# Values estimated by a neural network

With ML-r2SCAN, we obtain for the W-Ir-In compound W₂IrIn₂ in #139 a predicted band gap of 0.00 eV.
Calculations on Al at the Sn position in SnCdCu₂Te₃S in #8 (growth conditions most conducive to defect formation) with ML-r2SCAN+rVV10 with HSE06 band edges (remark: further charges may be stable) yield a defect formation energy at mid-gap of 0.58 eV.
With ML-r2SCAN+rVV10, we obtain for Re₇BaSi₂₁P₂₃ in #6 a κL (avg., isotopically pure, 300 K, r2SCAN-BTE) of 10.7 W/mK.
With ML-r2SCAN, we obtain for RhPt₂CuMg₂Ba₂ in #6 a shear elastic modulus of 23.5 GPa.
With ML-r2SCAN+rVV10, we obtain for amorphous ZrO₂–HfO₂–Y₂O₃ (49 mol% ZrO₂, 46.9 mol% HfO₂, 4.2 mol% Y₂O₃) (remark: a learned potential made the glass) a dens. of 7.29 g/cm3.
Calculations on F at the O position in cesium gadolinium oxide CsGdO₂ in #166 (growth conditions most conducive to defect formation) with ML-r2SCAN with HSE06 band edges (remark: further charges may be stable) yield a defect formation energy at mid-gap of -0.36 eV.
Calculations on the barium cadmium selenide BaCdSe₂ in #140 with ML-r2SCAN+rVV10 yield a ΔEf of -1.54 eV/atom.
Calculations on the La-Ir-In compound La₅Ir₆In₁₁ in #65 with ML-r2SCAN yield a bulk modulus K of 95 GPa.
With ML-r2SCAN+rVV10, we obtain for the trigonal La₂O₃(0001)/CoAl(110) interface (remark: this method failed a lab check) an ideal work of separation of 1.50 J/m2.
With an ML model of the study of adsorption in HSE06+D4 (starting from r2SCAN's structures), we obtain for a (001)-oriented surface of SnZnGeO₅ in #11 a HSE06-D4 Ead of H of -0.53 eV.
With an ML model of a dielectric-dependent hybrid + SOC, we obtain for a β-Al₀.₅In₀.₂₅Ga₁.₂₅O₃/β-Al₁.₂₅In₀.₂₅Ga₀.₅O₃ heterostructure grown on β-Al₀.₂₅Ga₁.₇₅O₃(2̄01) (remark: this method failed a lab check) a valence band discontinuity ΔEv (positive if higher in the first layer) of 0.28 eV.
With ML-r2SCAN, we obtain for the a-SiO₂/a-HfO₂ interface with Ga–La oxide interlayer (cation ratio 50:50) (remark: a learned potential made the glass; this method failed a lab check; the HfO2 is largely crystalline) a ΔVT of -0.357 V.
With ML-r2SCAN+rVV10, we obtain for amorphous La₀.₆₂Zr₀.₃₈O₁.₀₃N₀.₄₄ (remark: a learned potential made the glass) a dens. of 5.92 g/cm3.
With ML-r2SCAN+rVV10, we obtain for the Ir(110)/Ag₂BaS₂(101̄1) interface (remark: this method failed a lab check) an ideal work of separation of 1.93 J/m2.
Calculations on a (102̄)-oriented surface of barium hafnium titanium oxide Ba₆Hf₅TiO₁₈ in #12 with ML-r2SCAN yield a surface energy per unit area of 1.30 J/m2.
With ML-r2SCAN+rVV10 on a learned potential's paths, we obtain for Se diffusion via vacancies in Ge₅As₂Se₈ in #164 (path: the easiest) a migration barrier of 0.98 eV.
Calculations on Gd₂Ge₂O₇ (gadolinium pyrogermanate) in #12 with ML-r2SCAN yield a ΔEf of -2.78 eV/atom.
Calculations on a (010)-oriented surface of zinc tin oxide ZnSnO₂ in #58 with ML-r2SCAN yield a surface energy per unit area of 0.18 J/m2.
Calculations on the zinc molybdenum arsenide Zn₂MoAs₅ in #187 with ML-r2SCAN+rVV10 yield a ΔEf of -0.06 eV/atom.
With ML-r2SCAN+rVV10, we obtain for IrHS in #166 a bulk modulus K of 64 GPa.
With ML-r2SCAN+rVV10 with HSE06 band edges, we obtain for Tl(0001) on ZnF2(110) (rutile structure) a barrier height ΦBn of 0.62 eV.
With ML-r2SCAN, we obtain for InRuO3 in R3c a predicted band gap of 0.03 eV.
With an ML model of a dielectric-dependent hybrid + SOC, we obtain for a BaTiO₃/Ba₀.₅Ca₀.₅Zr₀.₂₅Hf₀.₇₅O₃ heterostructure grown on GdScO₃(001) (remark: this method failed a lab check) a valence band discontinuity ΔEv (positive if higher in the first layer) of 0.83 eV.
With ML-r2SCAN+U, we obtain for the potassium plutonium selenide K₅Pu₃Se₁₂ in #189 a Drude plasma energy ħΩ_p of 0.85 eV.
Calculations on ZnY₄SeS₂ in #10 with ML-HSE06 yield a predicted band gap of 0.00 eV.
Calculations on amorphous Ga₂O₃–SnO₂–ZnO–WO₃ (29 mol% Ga₂O₃, 46.5 mol% SnO₂, 16.8 mol% ZnO, 7.7 mol% WO₃) with ML-r2SCAN+rVV10 (remark: a learned potential made the glass) yield a ΔEf of -1.87 eV/atom.
With ML-r2SCAN, we obtain for Mg₆Si₃SnPt₂Au₄ in #157 a Drude plasma energy ħΩ_p of 5.21 eV.
With ML-HSE06, we obtain for SrLu₂O₄ (strontium lutetium oxide) in #63 a predicted band gap of 4.65 eV.
With ML-r2SCAN, we obtain for O (oxygen) in #229 a direction-averaged coefficient of linear thermal expansion (CLTE) at 300 K of 25.5 ×10⁻⁶ K⁻¹.
With ML-r2SCAN+rVV10, we obtain for SbAsS₃ in #164 a me* of 0.259 m0.
Calculations on amorphous Nb50Ti35Hf12Zr3 oxide with ML-r2SCAN+rVV10 (remark: a learned potential made the glass) yield a ΔEf of -3.12 eV/atom.
Calculations on MgEr on top of InP(001) with ML-r2SCAN with HSE06 band edges (remark: this method failed a lab check; 4f levels left out) yield a barrier height ΦBn of 0.05 eV.